Crystal, Symmetry, System, Functional, Result
Ti₃Mo(010) surface, "Cmcm, orthorhombic", -, ML-RPBE, E_ads(N) from RPBE -2.78 eV
Ni₃AgO(221) surface, "Pm3̄m, cubic", -, ML-RPBE, E_ads(N) from RPBE -0.33 eV
La31Ti3AlZn2, Fmm2, (110) surface, ML-RPBE, ΔE_ads(CO) at the RPBE level -2.40 eV
Ba3Al4, Immm, (010) surface, ML-RPBE, E_ads(S) from RPBE -2.65 eV
Sc2Se3, Pnma, (100) surface, ML-RPBE, E_ads(H) from RPBE 0.89 eV
Gd₃SnO(100) surface, "Pm3̄m, cubic", -, an ML model of the study of adsorption in HSE06+D4 (starting from r2SCAN's structures), HSE06-D4 adsorption energy of OH -2.56 eV
Bi3InS6, R3m, (11-20) surface, ML-RPBE, E_ads(H) from RPBE 0.37 eV
Sc₂RhN₃(001) surface, "I4/mmm, tetragonal", -, ML-RPBE, E_ads(N) from RPBE 1.27 eV
BaSrO₂(101̄4) surface, "R3̄m, rhombohedral", -, ML-RPBE, E_ads(H) from RPBE 0.53 eV
YPaSn₂Te₃Au(111) surface, "Cmcm, orthorhombic", -, an ML model of the study of adsorption in HSE06+D4 (starting from r2SCAN+rVV10's structures), E_ads(O) from HSE06+D4 -1.50 eV
Zn₆GaGeRh₈(110) surface, "P4/mmm, tetragonal", -, ML-RPBE, E_ads(C) from RPBE 2.19 eV
Zr3NbSc2N2, P3m1, (0001) surface, an ML model of the study of adsorption in HSE06 (starting from r2SCAN+rVV10's structures), O adsorption energy (HSE06) -3.56 eV
CaSi(BO₃)₂(011̄8) surface, "R3̄c, rhombohedral", -, ML-DFT (r2SCAN), r2SCAN-calculated adsorption energy E_ads for COOH 0.30 eV
ZnAl₄(112̄0) surface, "R3̄m, rhombohedral", -, ML-RPBE, ΔE_ads(OH) at the RPBE level -0.84 eV
ScIr2, Fd-3m, (211) surface, an ML model of the study of adsorption in HSE06+D4 (starting from r2SCAN's structures), E_ads(S) from HSE06+D4 -3.27 eV
Pd₅Zn₂(010) surface, "C2/c, monoclinic", -, an ML model of the study of adsorption in HSE06+D4 (starting from r2SCAN's structures), HSE06-D4 adsorption energy of CO -1.98 eV
Ba2MgZn3Si4, P-4m2, (100) surface, ML-RPBE, E_ads(H) from RPBE -0.32 eV
LaSbO3, P21/m, (011) surface, an ML model of the study of adsorption in HSE06 (starting from r2SCAN's structures), H adsorption energy (HSE06) 1.02 eV
MgAl₂SiAs₄(102) surface, "I4̄2m, tetragonal", -, ML-RPBE, E_ads(H) from RPBE -0.03 eV
CaLaZn2In2Fe, P4mm, (100) surface, ML-RPBE, E_ads(Cl) from RPBE -2.10 eV
Ru5SnSi, P4/mmm, (001) surface, an ML model of the study of adsorption in HSE06+D4 (starting from r2SCAN's structures), E_ads(O) from HSE06+D4 -0.01 eV
Zr₂Ta₅Ti₆SnSb₇C₉(012) surface, "Fmmm, orthorhombic", -, ML-RPBE, E_ads(H) from RPBE -0.36 eV
CdAlAsS(112̄0) surface, "R3m, rhombohedral", -, ML-RPBE, E_ads(N) from RPBE 1.00 eV
Mg₂NbIr₅B₂(100) surface, "P4/mbm, tetragonal", -, ML-DFT (r2SCAN), r2SCAN-calculated adsorption energy E_ads for CO -2.30 eV